According to ML-r²SCAN+rVV10, As22Ge18Se60 glass (remark: a learned potential made the glass) has an elastic modulus of 15 GPa. At the ML-r²SCAN+rVV10 level, amorphous Si70Li25Zr5 oxide (remark: a learned potential made the glass) shows an elastic modulus of 68 GPa. According to ML-DFT-r2SCAN, non-crystalline Au18Ni72Zr10 (remark: a learned potential made the glass; the modulus is about 15% above a fully relaxed glass's) has an elastic modulus of 103 GPa. At the ML-r²SCAN+rVV10 level, Zr0.64Hf0.29Ge0.07O2 glass (remark: a learned potential made the glass) shows an elastic modulus of 138 GPa.